Calculated results with some random noise added

Within approximate r2SCAN, Ta migration by the interstitial mechanism in Si (Fd-3m) (diamond-cubic, charge 0, unpaired electrons: 1) (remark: If the spin changes on the way, to 3 unpaired electrons, the barrier in r2SCAN could be as low as 2.43 eV; If the spin changes on the way, to 3 unpaired electrons, the barrier in HSE06 could be as low as 2.36 eV) is found to have a migration barrier (in all three dimensions) of 2.27 eV.

Within approximate r2SCAN, the interstitial Cl atom in charge state +1 in ZnS (F-43m) (zinc-blende) is found to have a long-range migration barrier (in all three dimensions) of 0.75 eV.

B on interstitial sites in the +3 charge state in orthorhombic Si2N2O was studied in approximate r2SCAN, where its long-range migration barrier (along [0 0 1]) equals 1.79 eV.

Interstitially diffusing H, q = -1 in YF3 (orthorhombic) was studied in approximate HSE06, where its migration barrier (in all three dimensions) equals 0.19 eV.